These calculated values have been blurred a little, so none is exact

compound, symmetry, case, functional, remark, pairing energy for (Ca_{Hf}-Lu_{Hf})²⁺ formed from Ca_{Hf}⁰ + Lu_{Hf}¹⁺ + h⁺ (isolated defects minus complex) [eV]
monoclinic HfO2, P21/c, Ca on Hf's site next to Lu on Hf's site, approximate HSE06, the host may rearrange around Ca_Hf–Lu_Hf(+2); the host may rearrange around Ca_Hf(0), 0.99